Machine-learning estimates, not calculations

4H-SiC, diffusion of the Ta_{Si}-V_{Si} complex, q=+2
functional: estimated r2SCAN
migration barrier: 5.2 eV